{"compound": "C14H18N4O2", "space_group": "P-1, No. 2", "method": "ML-hybrid DFT (HSE06)", "predicted least direct gap [eV]": 3.89}
{"compound": "Mn3Co3O2F13", "space_group": "P2_1/c, No. 14", "method": "ML-r2SCAN+U", "volume [Å³/atom]": 11.6}